Estimated by a model fitted to DFT

ML-r2SCAN+rVV10 gives Ca₄As₂O(001) with a Ru(0001) overlayer (remark: this method failed a lab check: work of separation) a work of separation (WoS) of 1.68 J m⁻².